Estimates for ideal, clean interfaces

Calculations on Pm-3m LaAlO3(110) on C2/c BiO2(100) with surrogate r²SCAN+rVV10 yield a work per unit area to separate the interface into two free surfaces of 1.1 J m⁻².

Calculations on the MgGa₂O₄(001) (spinel structure)–Cu₃Au(111) interface with surrogate r²SCAN+rVV10 (remark: this method failed a lab check: a work of adhesion's change between two substrates) yield a reversible work per unit area to separate the interface into two free surfaces of 0.8 J m⁻².

With surrogate r²SCAN+rVV10, we obtain for Fm3̄m YB₁₂(100) on P4̄2₁c Pd₄S(001) a work per unit area to separate the interface into two free surfaces of 3.9 J m⁻².

With surrogate r²SCAN+rVV10, we obtain for P6₃/mmc Ta₄AlC₃(0001) on Fd3̄m YPt₂(110) a work per unit area to separate the interface into two free surfaces of 4.3 J m⁻².

Calculations on P4̄m2 AlInP₂(112) [zincblende (110)] on Ia3̄ La₂O₃(110) with surrogate r²SCAN+rVV10 yield a work per unit area to separate the interface into two free surfaces of 1.7 J m⁻².

Calculations on R3̄c LaCuO₃(011̄2) on P4/nmm ThOS(001) with surrogate r²SCAN+rVV10 (remark: this method failed a lab check: work of separation) yield a work per unit area to separate the interface into two free surfaces of 1.7 J m⁻².

Calculations on Pm-3m LuMg(110) on P63/mmc Tm(0001) with surrogate r²SCAN+rVV10 yield a work per unit area to separate the interface into two free surfaces of 2.3 J m⁻².

Calculations on P6/mmm TaB₂(101̄2) on Fm3̄m PbTe(110) with surrogate r²SCAN+rVV10 (remark: this method failed a lab check: work of separation) yield a work per unit area to separate the interface into two free surfaces of 1.7 J m⁻².

Calculations on P4/nmm BiOCl(001) on Fm3̄m CaF₂(111) with surrogate r²SCAN+rVV10 yield a work per unit area to separate the interface into two free surfaces of 0.2 J m⁻².

Calculations on P6/mmm MgB₂(101̄1) on F4̄3m TaRuSb(110) with surrogate r²SCAN+rVV10 (remark: this method failed a lab check: work of separation) yield a work per unit area to separate the interface into two free surfaces of 2.7 J m⁻².

Calculations on Fm3̄m Pd(110) on Pmn2₁ AgCd₂GaS₄(100) with surrogate r²SCAN+rVV10 (remark: this method failed a lab check: work of separation) yield a work per unit area to separate the interface into two free surfaces of 2.1 J m⁻².

With surrogate r²SCAN+rVV10, we obtain for Fd-3m ZnCr2O4(111) on Fd-3m Mg2GeO4(111) a work per unit area to separate the interface into two free surfaces of 2.9 J m⁻².